Output of a DFT surrogate for materials that may not exist (not first-principles results)

amorphous Si<sub>0.81</sub>La<sub>0.19</sub>O<sub>0.818</sub>N<sub>0.725</sub> | ML-r2SCAN+rVV10 (remark: a learned potential made the glass) | formation energy: -2.18 eV/atom